Properties predicted by machine learning for real and hypothetical materials (not calculations).

We ran ML-r2SCAN with HSE06 band edges on a boron-for-carbon substitution (B_{C}) in SiC [F-43m] (in the growth regime where the defect forms most readily) (remark: further charges may be stable) and found that its formation energy with Fermi level in mid gap is 1.8 eV.
We ran ML-DFT-r2SCAN on Na5Ca3Ga3IrN7 [P4mm] and found that its bulk modulus is 71 GPa.